Estimates from a network trained on simulations for materials that may not exist (not calculations):

Formula	Space group	Case	Theory	Migration energy ΔE<sub>m</sub> [eV]
chalcopyrite Ga<sub>0.5</sub>Al<sub>0.5</sub>P	-	Al vacancy migration, ion charge: 3, path: the easiest	ML-r2SCAN on a learned potential's paths	1.85
NaErS<sub>2</sub>	P6<sub>3</sub>/mmc	Na vacancy migration, ion charge: 1, path: the easiest	ML-r2SCAN+rVV10 on a learned potential's paths	0.83
Hf<sub>3</sub>Al<sub>4</sub>IrRh<sub>6</sub>	P-31m	Rh vacancy migration, path: the easiest	ML-r2SCAN on a learned potential's paths	2.09
Ac<sub>2</sub>CuSbTe<sub>5</sub>	R3	Ac diffusing interstitially, ion charge: 2, path: the easiest	ML-r2SCAN+rVV10 on a learned potential's paths	1.07